K2AgInAs2 (Cmce, No. 64), Ag on the K site (AgK), growth conditions giving the lowest defect formation energy by ML-r²SCAN+rVV10 with HSE06 band edges (remark: further charges may be stable) -> formation energy (charge +2, Fermi level at VBM) 1.6 eV
LiY10Cu22Ge3 (Im-3m, No. 229) by ML-DFT-r2SCAN -> electronic DOS g(E_F) 0.43 per eV per atom
BaGaAlS4 (P4/nbm, No. 125) by ML-r²SCAN+rVV10 and r²SCAN -> polaron binding energy for holes 83 meV
C4H20La6N2O14 (P-1, No. 2) by ML-r²SCAN+rVV10 shifted to the HSE06 gap -> estimated excess of the optical onset over the energy gap 0.14 eV
InRhZn2 (R-3, No. 148) by ML-DFT-r2SCAN -> hyperbolic bandwidth 0.00 eV
GdSi6N9 (Cmcm, No. 63) by ML-DFT-r2SCAN -> conduction-band density-of-states effective mass 13 mₑ
CaFe2O2(TaO4)2 (C2/m, No. 12) by ML-r²SCAN+U -> spacing of the two lowest conduction bands in the spin channel of the CBM 0.3 eV
C26H32N4O8Ca (P-1) by ML-r²SCAN+rVV10 shifted to the HSE06 gap -> Δn at 589 nm 0.4
AuPNbS2 (Cmc21), neutral S vacancy by ML-DFT-r2SCAN -> net moment change per monovacancy (ΔM_vac) 0.00 μ_B
Sr4SbPO (I4mm, No. 107) by ML-r²SCAN+rVV10 shifted to the HSE06 gap -> direct absorption coefficient at 589 nm 3 per μm
beryllium diphosphate(010) surface (C2/m, No. 12) by ML-DFT-r2SCAN -> occupied surface-state energy relative to the VBM 0.34 eV
Cu2H16C12BrN9 (P-1, No. 2) by ML-r²SCAN+rVV10 -> isochoric specific heat capacity (298 K) 0.87 kJ/(kg K)
Ni2MnSn (Fm-3m, No. 225) by ML-DFT-r2SCAN -> magnitude of the spin polarisation P at the Fermi energy 29 %
SrCu4Sb2 (R-3m, No. 166) by ML-DFT-r2SCAN -> interband part of Im ε(ω) at a photon energy of 3 eV 13
ZnSP2 (P-4m2, No. 115) by ML-DFT-r2SCAN -> electron Fröhlich coupling constant 0.33
FeLa7Be8 (Pm-3m, No. 221) by ML-DFT-r2SCAN -> magnitude of the spin polarisation P at the Fermi energy 1 %